{"formula": "AgCu3Ca4", "sg": "Pmm2", "xc": "ML-r2SCAN", "modulus of rigidity (G) [GPa]": 18.3}
{"formula": "monolayer SnSe on Os(0001)", "xc": "ML-r2SCAN+rVV10", "unrelaxed separation energy per unit area [J/m2]": 2.51}